At the ML-r2SCAN and r2SCAN+rVV10 level, Ca4PSe2Br [No. 10] shows a high-frequency dielectric constant of 5.20.
According to ML-HSE06, MgAlAsTe [P3m1] has a high-frequency dielectric constant of 6.78.
At the ML-r2SCAN+U and HSE06 level, CaLa4NiGe2O12 [P21/c] shows a high-frequency dielectric constant of 4.03.
At the ML-HSE06 level, calcium pyrotantalate [No. 12] shows a high-frequency dielectric constant of 3.08.
According to ML-HSEsol, Sn4Cs2TeBr8 [No. 87] has a high-frequency dielectric constant of 4.67.
At the ML-r²SCAN level, NbK3TeSe3 [No. 6] shows a high-frequency dielectric constant ε∞ (r2SCAN) of 4.27.
At the ML-HSE06 level, Cs3B6H12S4Br [P63mc] shows a high-frequency dielectric constant of 2.87.
According to ML-HSE06, potassium palladium(II) chloride [No. 123] has a high-frequency dielectric constant of 2.65.
According to ML-HSE06, Al2Ga14Se3S21 [Pm] has a high-frequency dielectric constant of 5.20.
At the ML-HSE06 level, Mn2MgCa3O6 [No. 129] shows a high-frequency dielectric constant of 3.70.
According to ML-r2SCAN and r2SCAN+rVV10, LiAlAs2 [P-421m] has a high-frequency dielectric constant of 9.2.
According to ML-r2SCANh, SnAl2Te [No. 122] has a high-frequency dielectric constant of 10.5.